Calculated results with some random noise added

crystal; case; theory; thermodynamic 0/-2 level above the valence band [eV]
polar orthorhombic HfO2; Ti on Hf's site next to interstitial H; approximate HSE06; 4.48